Estimates for ideal, clean interfaces

At the ML-r2SCAN+rVV10 level, P6/mmm SrAg5(10-10) on R-3 CaSnO3(01-12) (remark: this method failed a lab check: work of separation) shows a work of separation of 1.6 J/m².
At the ML-r2SCAN+rVV10 level, P-421c Pd4S(110) on F-43m AlP(100) (remark: this method failed a lab check: work of separation) shows a work of separation of 2.8 J/m².
According to ML-r2SCAN+rVV10, monoclinic BiVO4(11-1) covered by hexagonal Hf2S(0001) (remark: this method failed a lab check: work of separation) has a work of separation of 3.5 J/m².
According to ML-r2SCAN+rVV10, tetragonal TaMoN(001) covered by orthorhombic Cu3Sn(001) has a work of separation of 1.3 J/m².
At the ML-r2SCAN+rVV10 level, Cd(0001) deposited on TiSi-terminated Ti5Si3(10−11) (remark: this method has passed no lab check, and failed one on pairs that react) shows a work of separation of 2 J/m².
At the ML-r2SCAN+rVV10 level, P-6m2 WN(10-10) on Im-3m W(110) shows a work of separation of 3.6 J/m².
According to ML-r2SCAN+rVV10, trigonal SrMg2Sb2(0001) covered by cubic PaN(100) (remark: this method failed a lab check: work of separation) has a work of separation of 1.1 J/m².
At the ML-r2SCAN+rVV10 level, cubic PdAs2(110) covered by orthorhombic Fe3Al2Si4(010) shows a work of separation of 2.5 J/m².
According to ML-r2SCAN+rVV10, cubic K2Te(111) covered by orthorhombic YAlO3(110) has a work of separation of 0.7 J/m².
According to ML-r2SCAN+rVV10, Pt3Sn(111) on Si-ended CoSi(111) (FeSi structure) (remark: this method has passed no lab check, and failed one on pairs that react) has a work of separation of 3.3 J/m².
At the ML-r2SCAN+rVV10 level, P-31m SrSb2O6(11-20) on Fm-3m ZrO2(111) shows a work of separation of 1.9 J/m².
According to ML-r2SCAN+rVV10, cubic Pt(111) covered by cubic NbIr3(100) has a work of separation of 5.8 J/m².
At the ML-r2SCAN+rVV10 level, orthorhombic Ba2ZnAs2(010) covered by SnSe(010) (Cmcm) shows a work of separation of 0.6 J/m².
At the ML-r2SCAN+rVV10 level, cubic KMgF3(100) covered by tetragonal PbClF(001) shows a work of separation of 0.5 J/m².
At the ML-r2SCAN+rVV10 level, trigonal SrZn2P2(0001) covered by cubic LaCd(111) (remark: this method failed a lab check: work of separation) shows a work of separation of 1.7 J/m².
According to ML-r2SCAN+rVV10, orthorhombic BaZnOS(110) covered by tetragonal SnO2(110) has a work of separation of 2.1 J/m².
According to ML-r2SCAN+rVV10, monoclinic Zn2V2O7(021) covered by cubic AuZn(110) (remark: this method failed a lab check: work of separation) has a work of separation of 1 J/m².
According to ML-r2SCAN+rVV10, cubic LuMg(110) covered by tetragonal TiSb2(101) has a work of separation of 2.3 J/m².
At the ML-r2SCAN+rVV10 level, C2/m Ni3Sn4(100) on P2/c GdTaO4(001) (remark: this method failed a lab check: work of separation) shows a work of separation of 1.2 J/m².
According to ML-r2SCAN+rVV10, orthorhombic AgCuS(010) covered by cubic YB6(110) (remark: this method failed a lab check: work of separation) has a work of separation of 1.5 J/m².
According to ML-r2SCAN+rVV10, cubic ScAl3(111) covered by cubic TaIr3(110) has a work of separation of 4.8 J/m².
At the ML-r2SCAN+rVV10 level, P4/mmm CoPt(100) on I-42d AgInSe2(110) (remark: this method failed a lab check: work of separation) shows a work of separation of 1.9 J/m².
According to ML-r2SCAN+rVV10, cubic AuZn(110) covered by cubic Ta(110) has a work of separation of 3.7 J/m².
According to ML-r2SCAN+rVV10, Ru(0001) deposited on TaSi2(0001) (remark: this method has passed no lab check, and failed one on pairs that react) has a work of separation of 5 J/m².